compound; space group; system; method; remark; (+1/0) charge transition level above the VBM [eV]
CuAl3P2Se2; P-4m2; Se on P's site; ML-DD-RSH-CAM; further charges may be stable; 2.1
NaFeS₂; P4̄m2; Mg at the Na position; ML-r2SCAN+rVV10 with HSE06 band edges; further charges may be stable; 1.9
Ca₃SbBO₃; P6₃/mmc; interstitial Ca; ML-DD-RSH-CAM; further charges may be stable; 3.0
PdSeO3; C2/m; F on O's site; ML-HSE06; further charges may be stable; 1.3
BaCO₃; Pnma; N at the O position; ML-r2SCAN with HSE06 band edges; further charges may be stable; 0.6
spinel ZnSc₂O₄; -; F at the O position; ML-r2SCAN with HSE06 band edges; further charges may be stable; 4.8
Ca₄Al₆O₁₃; I4̄3m; Cl at the O position; ML-r2SCAN with HSE06 band edges; further charges may be stable; 5.2
GdVO₄; C2; vanadium antisite on the Gd site; ML-r2SCAN with HSE06 band edges; further charges may be stable; 2.4
ordered Mg₀.₁₂₅Zn₀.₈₇₅O; P3m1; Ho at the Zn position; ML-DD-RSH-CAM; "further charges may be stable; 4f levels left out"; 4.2
InSnSiN₃; Pnma; interstitial N; ML-HSE06; further charges may be stable; 0.6
chalcopyrite Ga₀.₅Al₀.₅P; -; Sn at the Ga position; ML-r2SCAN with HSE06 band edges; further charges may be stable; 2.2
Bi₂Te₃; C2/m; F at the Te position; ML-r2SCAN+rVV10 with HSE06 band edges; further charges may be stable; 0.5